compound	space group	functional	m$_{h}$* [mₑ]
Br2 K2 Mn1 O6 V2	Cmm2, orthorhombic	ML-r2SCAN+U	11